{"compound": "Pu2FrF8", "space_group": "C2/m, monoclinic", "method": "ML-r2SCAN+U", "highest plasma frequency [eV]": 0.43}
{"compound": "Ca2Cr2O7", "space_group": "Imma", "method": "ML-r2SCAN+U", "mean phonon frequency [cm-1]": 368}